Surrogate-model predictions

{"formula": "monoclinic HfO2", "sg": "P21/c", "case": "W on Hf's site next to W on Hf's site", "xc": "ML-estimated HSE06", "binding energy of the complex (W_Hf^{+2} + W_Hf^{+2} ⇌ (W_Hf-W_Hf)^{+4}, energy cost of separating the pair) [eV]": -0.59}
{"formula": "β-gallium oxide", "sg": "C2/m, no. 12", "case": "native O interstitial complexed with Sb at the Ga position", "xc": "estimated HSE06", "binding energy of the complex (Sb_Ga^{+2} + O_i^{-2} ⇌ (Sb_Ga-O_i)^{0}, energy cost of separating the pair) [eV]": 2.29}
{"formula": "3C-silicon carbide", "case": "W at the C position complexed with P at the Si position", "xc": "estimated HSE06", "remark": "shallow levels aren't counted", "(+2/+1) thermodynamic transition level above the valence band edge [eV]": 1.66}
{"formula": "sapphire (alumina)", "case": "native O interstitial complexed with Be at the Al position", "xc": "ML-estimated HSE06", "binding energy of the complex (Be_Al^{+1} + O_i^{+1} ⇌ (Be_Al-O_i)^{+2}, energy cost of separating the pair) [eV]": 1.21}